{"compound": "As₂LuNa₃", "space_group": "P3̄m1, No. 164", "method": "ML-r²SCAN", "electron m* (∥ c) [m_e]": 0.51}